All results below come from a machine-learned surrogate that estimates what the named method would give; none is a calculation or measurement. Some random noise has been added.

Turning to a vacant site bordered by one Te and two Sn in substitutional positions in Ge, the ML-predicted HSE06 total association energy (energy released when the vacancy and all dopants come together, all species neutral) amounts to about 3.24 eV.
The binding energy (positive if they attract) (between neutral defects) for a vacancy on the O sublattice next to Ti-site Mg in anatase TiO2 (No. 141), according to ML-predicted HSE06, is 4.1 eV.
For a single carbon interstitial at the Si (110) face beneath a layer of Ni2Ge (remark: an idealized interface), we find the ML-predicted r²SCAN best-site segregation energy to be about -1.8 eV.
[ML-predicted r²SCAN] The energy of segregation (dopant at the optimal interface site minus dopant in the semiconductor) for ScPt3 (relaxed from COD 1523300) on Si (111) with an interstitial copper atom at the interface (remark: an idealized interface) is -1.71 eV.
Using ML-predicted HSE06, we find that the binding energy of the added interstitial for the complex formed when the chromium interstitial joins the vacancy-dopant cluster C4V in germanium (Ge) (remark: all defects neutral) is 3.82 eV.
Question: For an interstitial nickel atom next to bismuth incorporated on the hafnium sublattice in HfO2 (Pca21, #29), what is the pairing energy for neutral defects (energy released on pairing) in ML-predicted HSE06? Answer: 1.6 eV.
Entry for a vacancy with two Te and two Sn on neighbouring lattice sites in Ge: ML-predicted HSE06 total binding energy (energy released on assembling the neutral cluster from isolated neutral defects) = about 5.71 eV.
For the Bi_Si–Ti_Si pair in diamond cubic Si (Fd-3m, #227), the pair binding energy (isolated defects minus complex) for neutral pair from neutral constituents at the ML-predicted HSE06 level of theory is 1.4 eV.
Property: segregation energy (final minus initial energy as the dopant leaves the semiconductor interior for the best interface site); system: the cobalt interstitial at the interface between V3Ge (relaxed from COD 1538974) and Si (111) (remark: an idealized interface); ML-predicted r²SCAN value: about -2.5 eV.
The ML-predicted HSE06 number for the attachment energy (one extra neutral interstitial joining a neutral cluster, positive if bound) of a single molybdenum interstitial held at a vacancy decorated with four Al on adjacent substitutional sites in diamond-cubic germanium is 2.7 eV.
Property: work of separation; system: the Sn (100)/Si-ended Ti3SiC2 (0001) interface with 10.3 atoms of phosphorus per square nanometre (remark: this method has passed no lab check, and failed one on pairs that react); ML-predicted r2SCAN+rVV10 value: about 0.4 J/m^2.
